compound	space group	case	functional	remark	result
ScIn3 on Ga2AsP(110)	-	-	ML-r2SCAN with HSE06 band edges	this method failed a lab check	ΦBn 0.95 eV
BaZn2(PO4)2	P21/c	N at the O position	ML-HSE	further charges may be stable	(+/0) defect level above the top of the valence band 0.91 eV